Properties predicted by machine learning.

ML-r2SCAN with HSE06 band edges predicts that a film of TiIr3 on CdZnTe2(001) (remark: this method failed a lab check) has a Φ_Bn of 0.9 eV. ML-r2SCAN gives a neutral O vacancy in Rb2InO4 (Pnma) (O-rich) a formation enthalpy of -0.2 eV. ML-r2SCAN+rVV10 with HSE06 band edges gives a Li-for-Cd substitution in ordered Cd0.5Zn0.5Te (R3m) (in the growth that favours it most) (remark: further charges may be stable) a ΔH_f (E_F = E_VBM + E_g/2) of 0.0 eV. ML-r2SCAN+U+rVV10 predicts that MnInTaO6 (P42nm) has a formation energy from the elements of -2.4 eV atom⁻¹. ML-HSE06 predicts that N on O's site in FrOH (Pnma) (remark: further charges may be stable) has an acceptor ionization energy (0/-) of 3.2 eV. ML-r2SCAN predicts that CrPd12Cu3 (P4/mmm) has a formation energy from the elements of -0.1 eV atom⁻¹. ML-r2SCAN+rVV10 predicts that LiAl3Ga2Sb2Te4(001) (P-4m2) has an ionization potential of 3.5 eV. ML-r2SCAN gives amorphous Al60Si29Y11 oxide (remark: a learned potential made the glass) an E_form of -3.1 eV atom⁻¹. ML-r2SCAN predicts that glassy silicon yttrium oxynitride (Si0.94Y0.06O1.689N0.188) (remark: a learned potential made the glass) has an estimated band gap (tail states included) of 4.1 eV. ML-G0W0 with spin-orbit coupling gives Nb2Te3OI4 (P1) an estimated band gap of 1.4 eV. ML-r2SCAN gives amorphous Si46La30Ta24 oxide (remark: a learned potential made the glass) an estimated band gap (tail states included) of 4.2 eV. ML-r2SCAN with HSE06 band edges gives Ru2B3 on CdS(000-1) (remark: this method failed a lab check) a Φ_Bn of 0.3 eV. ML-r2SCAN gives La14AgSn (P4/mmm) a plasma frequency of 2.6 eV. ML-r2SCAN with HSE06 band edges predicts that a film of YCu2 on O-terminated diamond(110) (remark: this method failed a lab check) has a Φ_Bn of 3.6 eV. ML-HSE06 gives amorphous Te76Al24 oxynitride with 35% N (remark: a learned potential made the glass) an estimated band gap (tail states included) of 2.7 eV. ML-r2SCAN predicts that Ca3P4 (P4122) has a formation energy from the elements of -1.1 eV atom⁻¹.